A fitted model's guesses for known or invented materials (not simulated directly).

ML-r²SCAN run on melt-quenched amorphous Sr0.52Si0.28Y0.2O0.86N0.35 (remark: a learned potential made the glass) finished: ΔE_f = -2.58 eV atom⁻¹
ML-r²SCAN run on Ca2In3Ga (P3m1) finished: ΔE_f = -0.55 eV atom⁻¹
ML-r2SCAN+rVV10 run on Li2BaAu3 (P6/mmm) finished: ΔE_f = -0.61 eV atom⁻¹
ML-r²SCAN run on tetragonal Lu3Rh2Cd (P4/mmm) finished: electron-phonon resistivity at 300 K = 11.4 μΩ·cm